Rough figures, taken from calculations and perturbed at random

Within approximate HSE06, a complex of the Al_Si substitutional defect and N occupying one Si site at nearest-neighbour separation in diamond cubic Si (space group Fd-3m) is found to have an energy of the 0/-1 transition below the conduction band bottom of 0.07 eV.